Rough figures, taken from calculations and perturbed at random

Formula & Space group & System & Functional & Remark & Result \\
\hline
m-hafnia & - & oxygen self-interstitial adjacent to sulfur replacing oxygen ($\mathrm{O_{i}}$–$\mathrm{S_{O}}$) & approximate HSE06 & S_O–O_i(+6) has rearranged away from the named sites; S_O–O_i(+6) may not be converged; S_O–O_i(+4) has rearranged away from the named sites & charge-state transition level (+6/+4) referenced to the VBM 0.59 eV \\
alpha-quartz SiO2 & P3221 & Ga on Si's site next to N on O's site & approximate HSE06 & - & complex binding energy (> 0 is attractive) for $\mathrm{Ga_{Si}}^{×}$ + $\mathrm{N_{O}}^{•}$ → ($\mathrm{Ga_{Si}}$-$\mathrm{N_{O}}$)$^{•}$ 2.24 eV \\
HZO & Pc & hydrogen interstitial adjacent to a hydrogen interstitial ($\mathrm{H_{i}}$–$\mathrm{H_{i}}$), modeled as an ordered alloy & approximate HSE06 & - & complex binding energy (> 0 is attractive) for neutral defects 3.01 eV \\
sapphire (aluminum oxide) & - & zinc replacing aluminum adjacent to lanthanum replacing aluminum ($\mathrm{Zn_{Al}}$–$\mathrm{La_{Al}}$) & approximate HSE06 & - & complex binding energy (> 0 is attractive) for $\mathrm{La_{Al}}^{×}$ + $\mathrm{Zn_{Al}}$′ → ($\mathrm{La_{Al}}$-$\mathrm{Zn_{Al}}$)′ 0.33 eV \\
monoclinic gallium(III) oxide & - & zinc replacing gallium adjacent to nitrogen replacing oxygen ($\mathrm{Zn_{Ga}}$–$\mathrm{N_{O}}$) & approximate HSE06 & N_O–Zn_Ga(+6) is lower with its parts further apart; N_O–Zn_Ga(+6) may not be converged; the host may rearrange around N_O–Zn_Ga(+4) & charge-state transition level (+6/+4) referenced to the VBM 0.11 eV \\
m-zirconium dioxide & - & fluorine interstitial adjacent to magnesium replacing zirconium ($\mathrm{F_{i}}$–$\mathrm{Mg_{Zr}}$) & approximate HSE06 & Mg_Zr–F_i(-1) can rearrange into a lower defect; Mg_Zr–F_i can rearrange into a lower defect & charge-state transition level (-1/-3) referenced to the VBM 2.16 eV \\
gallium(III) nitride & - & sulfur replacing nitrogen adjacent to lithium replacing gallium ($\mathrm{S_{N}}$–$\mathrm{Li_{Ga}}$) & approximate HSE06 & - & charge-state transition level (+1/0) referenced to the VBM 0.19 eV \\
4H-SiC & P63mc & Al on Si's site next to a vacancy of Si & approximate HSE06 & Al_Si–v_Si(0) can rearrange into a lower defect; Al_Si–v_Si can rearrange into a lower defect; v_Si can rearrange into a lower defect & complex binding energy (> 0 is attractive) for neutral defects 0.26 eV \\